Estimates from a network trained on simulations for known or invented materials:

With ML-r2SCAN meta-GGA, we obtain for the Pd₂HfO₆(101̄) surface (space group Pc) an ionization potential of 6.70 eV.
Calculations on a tetragonal MoSi₂(001)/rhombohedral Sb₂Te₂Se(0001) stack with ML-r²SCAN+rVV10 (remark: this method failed a lab check) yield a work of separation of 0.62 J/m².